Task: estimate the ML-HSE06 with spin–orbit coupling result for In$_{0.5625}$Al$_{0.4375}$As$_{0.3125}$P$_{0.6875}$/AlAs grown on InP(110) (remark: this method failed a lab check).
Answer: CBM of the second layer relative to the first layer 0.14 eV

Q: What does ML-DFT (r2SCAN) give for Li2Al4Te7 (C2)?
A: The conduction-band effective mass is 0.50 m_e.